Rough figures, taken from calculations and perturbed at random.

The approximate DFT-HSE06 result for the E_b (n-type limit, E_F = E_c, energy cost of separating the pair) of Ga on In's site next to W on In's site in bixbyite In2O3 (Ia-3) is -0.02 eV.
System: an yttrium substitutional on calcium complexed with an yttrium substitutional on calcium in fluorite CaF2 (remark: the host may rearrange around Y_Ca–Y_Ca(0); the host may rearrange around Y_Ca(-1)); functional: approximate DFT-HSE06; E_b (Y_Ca (q = -1) + Y_Ca (q = +1) ⇌ (Y_Ca-Y_Ca) (q = 0), energy cost of separating the pair): 0.79 eV.
For a silicon substitutional on gallium complexed with a gallium vacancy in β-Ga2O3 (remark: the host may rearrange around Si_Ga–v_Ga(+1); Si_Ga–v_Ga can rearrange into a lower defect; v_Ga can rearrange into a lower defect), approximate PBE0 gives the E_b (Si_Ga (q = +1) + V_Ga (q = 0) ⇌ (Si_Ga-V_Ga) (q = +1), energy cost of separating the pair) as about 0.85 eV.
Using approximate PBE0, we find that the E_b (C_O (q = -2) + W_Hf (q = +1) ⇌ (C_O-W_Hf) (q = -1), energy cost of separating the pair) for a carbon substitutional on oxygen complexed with a tungsten substitutional on hafnium in monoclinic HfO2 (remark: C_O–W_Hf can rearrange into a lower defect) is about 1.91 eV.
This section concerns an aluminum substitutional on tin complexed with a zinc substitutional on tin in rutile SnO2 (P42/mnm), whose E_b (Al_Sn (q = -1) + Zn_Sn (q = -2) ⇌ (Al_Sn-Zn_Sn) (q = -3), energy cost of separating the pair) in approximate DFT-HSE06 is -0.76 eV.
With the approximate DFT-r2SCAN functional, the E_b (Mg_Hf (q = -2) + W_Hf (q = +2) ⇌ (Mg_Hf-W_Hf) (q = 0), energy cost of separating the pair) for Mg on Hf's site next to W on Hf's site in HfZrO4 (Pc, an ordered alloy) works out to 0.7 eV.
Approximate DFT-r2SCAN | an aluminum substitutional on zirconium complexed with a titanium substitutional on hafnium in ordered Hf0.5Zr0.5O2 (Pc, atomically ordered alloy) (remark: the host may rearrange around Al_Zr–Ti_Hf(+2); the host may rearrange around Al_Zr(+1)) | E_b (Al_Zr (q = +1) + Ti_Hf (q = +1) ⇌ (Al_Zr-Ti_Hf) (q = +2), energy cost of separating the pair) | 0.1 eV
Question: For a boron substitutional on silicon complexed with a boron substitutional on silicon in zinc-blende Si0.5Ge0.5 (F-43m, atomically ordered alloy) (remark: B_Si–B_Si(-2) can rearrange into a lower defect; B_Si(-1) can rearrange into a lower defect), what is the E_b (n-type limit, E_F = E_c, energy cost of separating the pair) in approximate DFT-HSE06? Answer: about -0.05 eV.
For a tin substitutional on silicon complexed with a lithium interstitial defect in quartz (SiO2) (P3221), we find the approximate DFT-HSE06 E_b (E_F = E_v + E_g/2, energy cost of separating the pair) to be 0.0 eV.
Using approximate PBE0, we find that the E_b (Al_Mg (q = +1) + Ti_Mg (q = +2) ⇌ (Al_Mg-Ti_Mg) (q = +3), energy cost of separating the pair) for Al on Mg's site next to Ti on Mg's site in MgO (Fm-3m) is about -0.89 eV.
Estimated E_b (n-type limit, E_F = E_c, energy cost of separating the pair) for a carbon substitutional on oxygen complexed with an oxygen vacancy in o-HfO2 (Pca21) (approximate DFT-HSE06): 0.06 eV.
